Machine-learning estimates for known or invented materials:

Calculations on LiTl₂NbS₄ (#70) with ML-r2SCAN+rVV10 yield a ΔEf of -0.96 eV per atom. Calculations on the (001) face of Be₂HgTe₃ (#119) with ML-r2SCAN+rVV10 yield an ionization potential of 4.99 eV. Calculations on Rh₂SnAs (#11) with ML-DFT-r2SCAN yield a G of 69 GPa. Calculations on InTaO₄(110) deposited on AlGaN₂(100) [wurtzite (11-20)] with ML-r2SCAN+rVV10 (remark: this method failed a lab check) yield a work of separation of 2.39 J/m2.